Estimated by a model fitted to DFT

Im-3m Ta(111) on P-3m1 Nd2O2S(0001) was studied in estimated r²SCAN+rVV10 (remark: this method failed a lab check: work of separation), where its separation work equals 2.2 J/m^2.

Within estimated r²SCAN+rVV10, the Cu2GeSe3 (010)/Ca3SnO (110) interface is found to have a separation work of 1.5 J/m^2.